Machine-learning estimates.

According to ML-r²SCAN+rVV10, Ba₂TlTiS₅ (P2₁2₁2₁) has a hole effective mass mp* of 5 m₀.